At the ML-r2SCAN meta-GGA level, PdGa in contact with Ga2AsSb(001) shows an energy per unit interface area of 0.8 J/m2. According to ML-r2SCAN meta-GGA, Zr5Si3 in contact with 3C-SiC(100) has an energy per unit interface area of 2.0 J/m2. At the ML-r2SCAN meta-GGA level, Ta5B6 in contact with Ga2AsP(001) shows an energy per unit interface area of 1.6 J/m2. According to ML-r2SCAN meta-GGA, Y2In in contact with Si(111), with segregated Ca has an energy per unit interface area of -0.4 J/m2. At the ML-r2SCAN meta-GGA level, Al in contact with InGaP2(110) shows an energy per unit interface area of 0.4 J/m2. At the ML-r2SCAN meta-GGA level, PtSn2 in contact with BeTe(001) shows an energy per unit interface area of 0.7 J/m2. According to ML-r2SCAN meta-GGA, Y3Au2 in contact with α-Ga2O3(0001) has an energy per unit interface area of -5.4 J/m2. According to ML-r2SCAN meta-GGA, RhSi in contact with ZnO(000-1) has an energy per unit interface area of 0.4 J/m2.